Zr3Ir/c-BN(001) interface by ML-r2SCAN with HSE06 band edges (remark: this method failed a lab check) -> electron barrier height 3.50 eV
CuSe2/6H-SiC(0001) interface by ML-r2SCAN with HSE06 band edges (remark: this method failed a lab check) -> electron barrier height 0.54 eV